Estimates, from a fitted model

For each compound: ML-estimated longitudinal sound velocity [km/s]; ML-estimated volume per atom [Å^3]; ML-estimated tensile modulus [gigapascals]; ML-estimated bulk modulus [GPa]; ML-estimated Debye temperature [kelvin]
Ge0.2H1.8, 3.1 11.38 9.5 4.24 223
Ag2Se0.56O0.44, 3.3 17.92 41.3 70 158
Ti0.1Nb0.9FeSb, 5.7 17.30 217 154 382
V0.92As0.08, 6.4 13.69 179 168 439
GaSiTe3, 3.0 29.6 39.6 32.9 184
GaGeTe3, 2.9 29.8 41.0 35.1 181
V2RhFe, 5.8 13.08 215 213 414
HoCoP2, 5.7 15.92 196 128 425
Ca0.85Ba0.15H4SO6, 4.9 10.48 38.9 40.0 371
Yb3CrIn3Sb8, 3.4 26.9 64 54 180
AgCdInSe3, 3.5 27.6 38.6 47.2 168
La0.95Bi0.05Co1.9As2, 4.7 17.38 140 86 315